Estimated by a model fitted to DFT

- zinc-blende GaP (space group F-43m), single N atom replacing P immediately neighbouring Ge substituting for Ga: ML-estimated HSE06 (remark: shallow levels aren't counted) depth of the +1/-1 level below the CBM 0.27 eV
- Ga2O3 (space group C2/m), migration of interstitial tantalum, β-phase, charge +2: ML-r2SCAN migration barrier 1.36 eV
- rhombohedral LaAlO3 (space group R-3c), nearest-neighbor pair of Ta on the La site and P substituting for La: ML-predicted HSE06 (remark: shallow levels aren't counted) ε(+2/0) referenced to the valence band edge 3.9 eV
- rutile TiO2 (space group P42/mnm), Se occupying one O site immediately neighbouring a single Mn interstitial: ML-estimated HSE06 (remark: shallow levels aren't counted) depth of the +4/+3 level below the CBM 2.28 eV
- theta-Al2O3, nearest-neighbour pair of a single Co interstitial and C occupying one O site: surrogate HSE06 (remark: shallow levels aren't counted) transition level for 0/-1 relative to the VBM 4.5 eV
- 2H-WSe2, first-neighbour pair formed by the Ni interstitial and a vacancy left by a missing W atom: ML-HSE06 (remark: shallow levels aren't counted) transition level above valence band (0/-1) 0.59 eV
- 4H-SiC, substitutional Al on the C sublattice next to an extra, interstitial Cr atom: ML-estimated HSE06 (remark: shallow levels aren't counted) +3/+2 level, VBM-referenced 0.1 eV
- Si2N2O (space group Cmc21), vacancy of Si next to interstitial H: estimated HSE06 (remark: shallow levels aren't counted) -2/-3 level, VBM-referenced 4.13 eV